# Machine-learning estimates

ML-hybrid DFT (HSE06) run on Ag2MgGeS4 (space group Pmn21), In on Ge's site (remark: further charges may be stable) finished: transition level below conduction band (0/-1) = 1.98 eV